1. AlSn2Y (space group Pmm2): ML-r²SCAN+rVV10 E_form -0.42 eV per atom
2. CrHf14O32Zr (space group P1): ML-r2SCAN E_form -3.69 eV per atom